Values estimated by a neural network for real and hypothetical materials (not calculations)

Compound  Method  Remark  Electron injection barrier [eV]
InGaP<sub>2</sub>(110) covered by ZrGa  ML-r²SCAN with HSE06 band edges  this method failed a lab check  0.74
SiGe(110) covered by ScPd  ML-r²SCAN with HSE06 band edges  this method failed a lab check  0.52
ZnSe(001) covered by MoIr<sub>3</sub>  ML-r²SCAN with HSE06 band edges  this method failed a lab check  1.51
AlGaN<sub>2</sub>(000-1) covered by MoIr<sub>3</sub>  ML-r²SCAN with HSE06 band edges  this method failed a lab check  2.08
Si(100) covered by WC  ML-r²SCAN with HSE06 band edges  this method failed a lab check  0.48
WC on CdZnTe2(110)  ML-r²SCAN with HSE06 band edges  this method failed a lab check  0.43
O-terminated diamond(110) covered by PdSn<sub>3</sub>  ML-r²SCAN with HSE06 band edges  this method failed a lab check  3.86
CdSe(0001) covered by HfN  ML-r²SCAN with HSE06 band edges  this method failed a lab check  -0.31
Si(111) covered by YC<sub>2</sub>, with segregated Pt  ML-r²SCAN with HSE06 band edges  this method failed a lab check  0.44
BeTe(001) covered by PdGa<sub>5</sub>  ML-r²SCAN with HSE06 band edges  this method failed a lab check  1.63
diamond(111) covered by EuSi<sub>2</sub>  ML-r²SCAN with HSE06 band edges  this method failed a lab check  4.02
InGaAs<sub>2</sub>(001) covered by VSb<sub>2</sub>  ML-r²SCAN with HSE06 band edges  this method failed a lab check  0.02
Si(111) covered by ZrZn<sub>2</sub>  ML-r²SCAN with HSE06 band edges  this method failed a lab check  0.32
Si(100) covered by Fe<sub>2</sub>B, with segregated Ge  ML-r²SCAN with HSE06 band edges  this method failed a lab check  0.50
AlGaN<sub>2</sub>(0001) covered by CrP<sub>2</sub>  ML-r²SCAN with HSE06 band edges  this method failed a lab check  1.53
MnCoSi on Si(110), with segregated Bi  ML-r²SCAN with HSE06 band edges  this method failed a lab check  0.29